Rough figures, taken from calculations and perturbed at random

HfO2 in Pca21, Al_Hf substitution next to a Mg atom occupying a Hf site
functional: approximate HSE06
remark: the host may rearrange around Al_Hf–Mg_Hf(-1); the host may rearrange around Mg_Hf(0)
binding energy of the pair in charge state -1: 1.15 eV

α-Al2O3, nearest-neighbour configuration of one O atom in an interstitial position and one O atom in an interstitial position
functional: approximate HSE06
E_B (neutral): 0.61 eV

4H-SiC, Ge on Si's site next to Ti on Si's site
functional: approximate HSE06
energy lowering upon pairing, Ge_Si(0) + Ti_Si(0) → Ge_Si–Ti_Si(0): 0.23 eV